At the ML-DFT-r2SCAN level, Ag₂Li₂ScTe₄ (P3̄m1) shows a Young's modulus of elasticity of 30.8 GPa.
At the ML-DFT-r2SCAN level, Ta2MnSi3 (R-3m) shows a Young's modulus of elasticity of 346 GPa.